# Properties predicted by machine learning (not first-principles results)

ML-r2SCAN+rVV10 run on barium cerium scandium sulfide (Ba3CeScS6) in R-3c, 300 K finished: frequency at 50% cumulative lattice thermal conductivity = 40.3 1/cm
ML-r2SCAN+rVV10 run on CaRhBi2 intermetallic in P4/nmm finished: hyperbolic bandwidth = 0.158 eV
ML-r2SCAN+U run on copper hafnium oxide (Cu2HfO4) in I41/a finished: saturation magnetization = 0.001 T
ML-r2SCAN meta-GGA run on ScFePdAl intermetallic in Pmmm finished: lowest bare plasma energy over all polarisations = 2.58 eV
ML-r2SCAN+U run on Sn2VO4 in Pbam, (010) surface, from the bulk band edges finished: CBM depth below vacuum = 3.62 eV
ML-r2SCAN+rVV10 run on a-In0.3As0.12Te0.58 (remark: a learned potential made the glass) finished: bond length (mean) = 2.804 Å
ML-r2SCAN meta-GGA run on FeBiO in P21/c finished: minimum plasma frequency = 1.29 eV
ML-r2SCAN+rVV10 run on Cs4Al2NiAg2As2S11 in Fddd, 300 K finished: isochoric heat capacity Cv = 1.36 MJ/(m³ K)
ML-r2SCAN meta-GGA run on Sc3Pt2 intermetallic in P-3m1 finished: stiffness matrix element C13 = 85 GPa
ML-r2SCAN+SOC run on Hg2Ge3HBr5 in P3m1 finished: spin-splitting coefficient αCB = 0.2408 eV Å
ML-r2SCAN meta-GGA run on CaCr9NiGe4B in Amm2 finished: interband part of Im ε(ω) at a photon energy of 0.5 eV = 38.6
ML-r2SCAN meta-GGA run on CaNiIr2Al4 intermetallic in R-3m finished: reflectivity (550 nm) = 56.3 %
ML-r2SCAN meta-GGA run on Na6ZnAu2 intermetallic in I4/mmm finished: solar absorptance of an opaque sample = 22.1 %
ML-r2SCAN meta-GGA run on YAgZn3 intermetallic in I4mm finished: interband part of Im ε(ω) at a photon energy of 2 eV = 6.38
ML-r2SCAN meta-GGA run on magnesium beryllium zinc selenide (Mg2BeZnSe4) in Pbcn finished: ∂Eg/∂p = 68 meV/GPa
ML-r2SCAN meta-GGA run on La3FeSn3 intermetallic in C2/m finished: magnetization M = 0.001 μB per atom